Neural-network predictions for possibly hypothetical materials (not first-principles results):

ML-r2SCAN gives (NO)F·3HF [R3] (at 300 K) a kL (no isotope scattering) of 1.21 W/(m·K). ML-r2SCAN+rVV10 predicts that trigonal AsHNaRb [P3m1] (temperature: 300) has an average lattice thermal conductivity κL at 300 K without isotope scattering (Boltzmann transport equation, r2SCAN) of 1.37 W/(m·K). ML-r2SCAN+rVV10 gives tetragonal In5Na2O10Rb3 [I4/mcm] (temperature: 300) an average lattice thermal conductivity κL at 300 K without isotope scattering (Boltzmann transport equation, r2SCAN) of 2.70 W/(m·K). ML-r2SCAN gives rhombohedral Ge9O42Sc8Ti3Y4 [R-3m] (temperature: 300) an average lattice thermal conductivity κL at 300 K without isotope scattering (Boltzmann transport equation, r2SCAN) of 3.5 W/(m·K). ML-r2SCAN predicts that Sr6Sb3P [P-4n2] (at 300 K) has a kL (no isotope scattering) of 0.86 W/(m·K). ML-r2SCAN gives monoclinic Ba2FrNa3S8Si2 [P2] (temperature: 300) an average lattice thermal conductivity κL at 300 K without isotope scattering (Boltzmann transport equation, r2SCAN) of 0.56 W/(m·K). ML-r2SCAN gives orthorhombic barium antimonate [C2221] an average lattice thermal conductivity κL at 300 K without isotope scattering (Boltzmann transport equation, r2SCAN) of 3.8 W/(m·K). ML-r2SCAN predicts that rhombohedral Ag2AlF6K [R-3] has an average lattice thermal conductivity κL at 300 K without isotope scattering (Boltzmann transport equation, r2SCAN) of 0.91 W/(m·K).